Surrogate-model predictions

surrogate r2SCAN+rVV10 gives rhombohedral Ti2O3(11-20) with a L10 NbIr(101) overlayer an ideal work of separation (W_sep) of 3.57 J m⁻².
surrogate r2SCAN+rVV10 gives trigonal Ti3O(10-10) with a hexagonal SrPd5(0001) overlayer an ideal work of separation (W_sep) of 4.59 J m⁻².
surrogate r2SCAN+rVV10 predicts that bcc W(111) with a rutile RuO2(100) overlayer has an ideal work of separation (W_sep) of 4.29 J m⁻².
surrogate r2SCAN+rVV10 gives hexagonal Ti(0001) with a cubic HfB12(110) overlayer an ideal work of separation (W_sep) of 6.29 J m⁻².
surrogate r2SCAN+rVV10 predicts that tetragonal K2MgH4(001) with an orthorhombic Ir2Si(100) overlayer (remark: this method failed a lab check: work of separation) has an ideal work of separation (W_sep) of 1.7 J m⁻².
surrogate r2SCAN+rVV10 gives SiO2(001) [P4_12_12] with a cubic Ir(100) overlayer (remark: this method failed a lab check: work of separation) an ideal work of separation (W_sep) of 2.01 J m⁻².
surrogate r2SCAN+rVV10 gives P42/mnm Ti2N(210) on Pnnm RuAs2(010) (remark: this method failed a lab check: work of separation) an ideal work of separation (W_sep) of 3.45 J m⁻².
surrogate r2SCAN+rVV10 gives cubic ZrOS(110) with a tetragonal V3B2(201) overlayer (remark: this method failed a lab check: work of separation) an ideal work of separation (W_sep) of 2.49 J m⁻².
surrogate r2SCAN+rVV10 gives Fm-3m Rh(110) on P63/mmc Ti2GaN(0001) an ideal work of separation (W_sep) of 6.15 J m⁻².
surrogate r2SCAN+rVV10 predicts that a Sb(0001) coating on Ti2N(111) (remark: this method has passed no lab check, and failed one on pairs that react) has a separation work of 1.47 J m⁻².
surrogate r2SCAN+rVV10 gives a Pb(001) coating on MgWO4(−111) (remark: this method failed a lab check: a work of adhesion's change between two substrates) a separation work of 0.36 J m⁻².
surrogate r2SCAN+rVV10 predicts that Al3Sc(111) on LaOCl(001) (matlockite structure) (remark: this method failed a lab check: a work of adhesion's change between two substrates) has a separation work of 0.37 J m⁻².